Surrogate-model predictions

## YGe(001)/LaOCl(001) interface
surrogate r2SCAN+rVV10 results
remark: this method failed a lab check: work of separation
work of separation: 0.6 J/m²

## I4/mmm WSi2(101) on Fm-3m Co2MnGe(110)
surrogate r2SCAN+rVV10 results
work of separation: 3.6 J/m²